A fitted model's guesses for real and hypothetical materials (not calculations).

Q: What does ML-r2SCAN+rVV10 give for amorphous Ge22Te22Se56 (remark: a learned potential made the glass)?
A: The density ρ is 4.53 g cm⁻³.

Q: What does ML-r2SCAN give for AgBiP2Se6 (R3)?
A: The compression modulus is 17.7 GPa.

Task: estimate the ML-r2SCAN+rVV10 result for PbNbF7 (P-1).
Answer: compression modulus 42.5 GPa

Q: What does ML-r2SCAN give for amorphous SiO2/HfO2 with an oxide layer of 75% Al and 25% Ta (remark: a learned potential made the glass; this method failed a lab check; the HfO2 is largely crystalline)?
A: The ΔVth is 0.147 V.

Task: estimate the ML-r2SCAN+rVV10 with HSE06 band edges result for cubic KMgF3 (100) on a hexagonal perovskite Ba5Ta4O15 (0001) substrate.
Answer: VBO (KMgF3 − Ba5Ta4O15) -2.39 eV

Task: estimate the ML-r2SCAN result for CaY2TiO6 (R3) (remark: without LO-TO splitting).
Answer: highest phonon wavenumber at q = 0 (without LO–TO splitting) 659 1/cm

Task: estimate the ML-r2SCAN+rVV10 result for amorphous silicon lanthanum boron oxynitride (La/(Si+La+B) = 0.32, B/(Si+La+B) = 0.06, N/(N+O) = 0.41) (remark: a learned potential made the glass).
Answer: Young's modulus of elasticity 99 GPa

Q: What does ML-HSE06 give for La at the Ca position in CaZnO2 (Pna21) (remark: further charges may be stable)?
A: The donor level (+1/0) above Ev is 3.82 eV.

Q: What does ML-r2SCAN give for SrScZn2 (P4/mmm)?
A: The compression modulus is 48.0 GPa.

Task: estimate the ML-r2SCAN+U result for the (001) surface of SrCd2(PO4)2 (P-1) (from the bulk band edges).
Answer: VBM depth below vacuum 7.08 eV

Task: estimate the ML-HSE06 + SOC result for In0.4375Al0.5625As0.8125P0.1875/In0.625Ga0.375As on AlAs0.1875Sb0.8125(001) (remark: this method failed a lab check).
Answer: CBO (In0.625Ga0.375As − In0.4375Al0.5625As0.8125P0.1875) -0.73 eV

Task: estimate the ML-r2SCAN result for crystalline Au3Pt in contact with HfO2, with 4.5 O/nm² at the interface (remark: a learned potential made the glass).
Answer: work of separation W_sep without relaxation 2.30 J m⁻²